Estimated by a model fitted to DFT

## diamond (C), $\mathrm{F_{i}}$–$\mathrm{Pd_{C}}$ complex
ML-estimated HSE06 results
association energy (Fermi energy at the conduction band edge, energy cost of separating the pair): -0.46 eV

## monoclinic HfO$_{2}$ (P2$_{1}$/c), $\mathrm{Co_{i}}$–$\mathrm{Ti_{Hf}}$ complex
ML-predicted HSE06 results
association energy (Fermi level at the host's own trapped hole's level, energy cost of separating the pair): 0.28 eV

## rhombohedral AlLaO$_{3}$, $\mathrm{V_{La}}$–$\mathrm{C_{O}}$ complex
ML-predicted HSE06 results
association energy ($\mathrm{C_{O}}^{••••••}$ + $\mathrm{V_{La}}$′′′ -> ($\mathrm{C_{O}}$–$\mathrm{V_{La}}$)$^{•••}$, energy cost of separating the pair): 4.51 eV

## GaN (gallium nitride), $\mathrm{Sn_{Ga}}$–$\mathrm{Li_{Ga}}$ complex
ML-HSE06 results
association energy ($\mathrm{Li_{Ga}}$′ + $\mathrm{Sn_{Ga}}^{•}$ -> ($\mathrm{Li_{Ga}}$–$\mathrm{Sn_{Ga}}$)$^{×}$, energy cost of separating the pair): 0.63 eV

## CdTe (cadmium telluride), $\mathrm{Sc_{Cd}}$–$\mathrm{Ca_{Cd}}$ complex
estimated HSE06 results
association energy ($\mathrm{Ca_{Cd}}^{×}$ + $\mathrm{Sc_{Cd}}^{•}$ -> ($\mathrm{Ca_{Cd}}$–$\mathrm{Sc_{Cd}}$)$^{•}$, energy cost of separating the pair): 0.04 eV

## bixbyite In2O3 (Ia-3), Ca on In's site next to Na on In's site
ML-estimated HSE06 results
association energy ($\mathrm{Ca_{In}}$′ + $\mathrm{Na_{In}}$′′ -> ($\mathrm{Ca_{In}}$–$\mathrm{Na_{In}}$)′′′, energy cost of separating the pair): -0.83 eV

## monoclinic ZrO$_{2}$ (P2$_{1}$/c), $\mathrm{Sr_{Zr}}$–$\mathrm{In_{Zr}}$ complex
surrogate HSE06 results
association energy (neutral pair from neutral constituents, energy cost of separating the pair): 0.85 eV

## AlN (aluminum nitride), $\mathrm{Si_{N}}$–$\mathrm{Hf_{Al}}$ complex
estimated HSE06 results
association energy ($\mathrm{Hf_{Al}}^{•}$ + $\mathrm{Si_{N}}^{•}$ -> ($\mathrm{Hf_{Al}}$–$\mathrm{Si_{N}}$)$^{••}$, energy cost of separating the pair): -0.27 eV